Estimates for ideal, clean interfaces

Calculations on Fm-3m Pd(111) on P63/mmc CuAlO2(11-20) with ML-estimated r²SCAN+rVV10 (remark: this method failed a lab check: work of separation) yield an interface separation energy of 1.68 J/m^2.
With ML-estimated r²SCAN+rVV10, we obtain for P63/mmc Os(10-11) on Cmcm ScGe(001) an interface separation energy of 4.03 J/m^2.
Calculations on nickel disilicide (111) (Fm-3m)/Nb₃Au (111) (Pm-3n) with ML-estimated r²SCAN+rVV10 yield an interface separation energy of 3.91 J/m^2.
With ML-estimated r²SCAN+rVV10, we obtain for I41md TaAs(103) on Cmcm YGe3(001) an interface separation energy of 1.68 J/m^2.
Calculations on sodium arsenide (10-10) (P6₃/mmc)/germanium telluride (11-20) (R3m) with ML-estimated r²SCAN+rVV10 yield an interface separation energy of 0.55 J/m^2.
With ML-estimated r²SCAN+rVV10, we obtain for Sc₃InN (110) (Pm-3m)/SmRh (111) (Pm-3m) an interface separation energy of 2.93 J/m^2.
Calculations on the nickel (111)/FeB-structured hafnium monosilicide (210) interface with ML-estimated r²SCAN+rVV10 (remark: this method has passed no lab check, and failed one on pairs that react) yield a work of interfacial separation per unit area of 3.97 J/m^2.
Calculations on titanium (10-11) (P6₃/mmc)/Cu₃Al (100) (Pmmn) with ML-estimated r²SCAN+rVV10 yield an interface separation energy of 3.72 J/m^2.
With ML-estimated r²SCAN+rVV10, we obtain for scandium monosulfide (100) (Fm-3m)/Ba₂OTe (001) (P4/nmm) (remark: this method failed a lab check: work of separation) an interface separation energy of 0.41 J/m^2.
With ML-estimated r²SCAN+rVV10, we obtain for carbon (111) (Fd-3m)/TaRuSb (110) (F-43m) an interface separation energy of 4.26 J/m^2.
With ML-estimated r²SCAN+rVV10, we obtain for HgIn (11-20) (R-3m)/protactinium (101) (I4/mmm) an interface separation energy of 2.3 J/m^2.
Calculations on molybdenum (100) (Im-3m)/TmMg (110) (Pm-3m) with ML-estimated r²SCAN+rVV10 yield an interface separation energy of 3.46 J/m^2.
Calculations on Ti₄O₅ (101) (I4/m)/tantalum arsenide (001) (I4₁md) with ML-estimated r²SCAN+rVV10 yield an interface separation energy of 3.59 J/m^2.
With ML-estimated r²SCAN+rVV10, we obtain for scandium monogermanide (111) (Cmcm)/Nb₃Te₄ (10-10) (P6₃/m) an interface separation energy of 1.3 J/m^2.
With ML-estimated r²SCAN+rVV10, we obtain for Nb₅Te₄ (100) (I4/m)/cesium hexachloroplumbate(IV) (110) (Fm-3m) (remark: this method failed a lab check: work of separation) an interface separation energy of 0.99 J/m^2.
Calculations on cadmium (0001) (P6₃/mmc)/BaAgP (0001) (P6₃/mmc) with ML-estimated r²SCAN+rVV10 (remark: this method failed a lab check: work of separation) yield an interface separation energy of 0.63 J/m^2.
With ML-estimated r²SCAN+rVV10, we obtain for Sc₅Ge₃ (10-10) (P6₃/mcm)/molybdenum diboride (10-14) (R-3m) an interface separation energy of 3.56 J/m^2.
Calculations on lead (111) (Fm-3m)/barium carbonate (001) (Pnma) with ML-estimated r²SCAN+rVV10 (remark: this method failed a lab check: work of separation) yield an interface separation energy of 0.32 J/m^2.
With ML-estimated r²SCAN+rVV10, we obtain for Ca₂PI (10-14) (R-3m)/gallium antimonide (100) (F-43m) an interface separation energy of 0.82 J/m^2.
Calculations on thulium (10-10) (P6₃/mmc)/tungsten (100) (Im-3m) with ML-estimated r²SCAN+rVV10 yield an interface separation energy of 3.91 J/m^2.
With ML-estimated r²SCAN+rVV10, we obtain for P63/mmc Os(10-11) on Fm-3m ThN(111) an interface separation energy of 4.64 J/m^2.
Calculations on barium peroxide (001) (I4/mmm)/antimony trisulfide (100) (Pnma) with ML-estimated r²SCAN+rVV10 yield an interface separation energy of 0.3 J/m^2.
With ML-estimated r²SCAN+rVV10, we obtain for niobium (111) (Im-3m)/zirconium monogermanide (001) (Pnma) an interface separation energy of 3.29 J/m^2.
Calculations on zirconium trialuminide (001) (I4/mmm)/titanium disilicide (001) (Fddd) with ML-estimated r²SCAN+rVV10 yield an interface separation energy of 2.92 J/m^2.
With ML-estimated r²SCAN+rVV10, we obtain for diplatinum silicide (100) (I4/mmm)/cesium fluoride (100) (Fm-3m) (remark: this method failed a lab check: work of separation) an interface separation energy of 0.42 J/m^2.
With ML-estimated r²SCAN+rVV10, we obtain for tantalum arsenide (001) (I4₁md)/ZrRh₃ (110) (Pm-3m) an interface separation energy of 4.92 J/m^2.
Calculations on the yttrium (0001)/zircon-structured yttrium phosphate (100) interface with ML-estimated r²SCAN+rVV10 (remark: this method failed a lab check: a work of adhesion's change between two substrates) yield a work of interfacial separation per unit area of 1.32 J/m^2.
Calculations on Pnma NiGe(001) on P63/mmc Zr(0001) with ML-estimated r²SCAN+rVV10 yield an interface separation energy of 4.17 J/m^2.
Calculations on Ru₇B₃ (0001) (P6₃mc)/CaCd₂As₂ (0001) (P-3m1) with ML-estimated r²SCAN+rVV10 (remark: this method failed a lab check: work of separation) yield an interface separation energy of 2.63 J/m^2.
Calculations on Fm-3m Ca(111) on P63mc MoN(11-20) with ML-estimated r²SCAN+rVV10 yield an interface separation energy of 2.59 J/m^2.
With ML-estimated r²SCAN+rVV10, we obtain for P63/mmc Ru(10-10) on I4/mmm Bi2O2Te(112) (remark: this method failed a lab check: work of separation) an interface separation energy of 1.94 J/m^2.
Calculations on calcium uranate (01-12) (R-3m)/SrTiN₂ (001) (P4/nmm) with ML-estimated r²SCAN+rVV10 yield an interface separation energy of 0.99 J/m^2.